formula & symmetry & system & method & result \\
\hline
ordered Sr0.25Ca0.75O (021) surface & Cmmm & - & an ML model of the study of adsorption in HSE06+D4 (starting from r²SCAN's structures) & OH adsorption energy (HSE06+D4) 1.5 eV \\
U2InN (10-10) surface & P63/mmc & - & ML-RPBE & N adsorption energy (RPBE) -1.4 eV \\
HoTi2Pb & Cmcm & (010) surface & ML-RPBE & Cl adsorption energy (RPBE) -2.2 eV \\
AgBiZr2Te6 (0001) surface & P-31m & - & an ML model of the study of adsorption in HSE06+D4 (starting from r²SCAN's structures) & CO adsorption energy (HSE06+D4) -0.6 eV \\
Mn4Ti3Se5 (010) surface & Pca21 & - & ML-RPBE & S adsorption energy (RPBE) -0.9 eV \\
Pd5In2Sb (116) surface & I4/mmm & - & ML-DFT-r2SCAN & r²SCAN adsorption energy of Cl -0.9 eV \\
Mg3Ag2Au (0001) surface & P-3m1 & - & ML-DFT-r2SCAN & r²SCAN adsorption energy of S -1.6 eV \\
ZrVIr2 (221) surface & Cmcm & - & an ML model of the study of adsorption in HSE06 (starting from r²SCAN's structures) & energy of hydrogen adsorption with the Heyd–Scuseria–Ernzerhof (HSE06) functional -1.1 eV \\
Sc2Hf17Na6Ga3Si25S4 (100) surface & Amm2 & - & ML-DFT-r2SCAN & r²SCAN adsorption energy of H -0.1 eV \\
K5Pu4Th6O10 & I4/mmm & (101) surface & ML-BEEF-vdW, on RPBE's structures & ΔE_CO* (BEEF-vdW) -2.0 eV \\
Ru2ZnNi (110) surface & P4/mmm & - & ML-RPBE & E_ads of OH (RPBE) 0.0 eV \\
AcB2O4Br (01-2) surface & P-1 & - & an ML model of the study of adsorption in HSE06 (starting from r²SCAN's structures) & energy of hydrogen adsorption with the Heyd–Scuseria–Ernzerhof (HSE06) functional 1.6 eV \\
ScPdS (100) surface & P213 & - & an ML model of the study of adsorption in HSE06 (starting from r²SCAN's structures) & energy of oxygen adsorption with the Heyd–Scuseria–Ernzerhof (HSE06) functional -0.7 eV \\
ScTi3In4Ni4 (001) surface & Pm & - & ML-RPBE & O adsorption energy (RPBE) -1.4 eV \\
SrSO4 (111) surface & Pbcn & - & ML-DFT-r2SCAN & r²SCAN adsorption energy of O 3.0 eV \\
CaCuGe (001) surface & Pnma & - & ML-RPBE & E_ads of OH (RPBE) -1.5 eV \\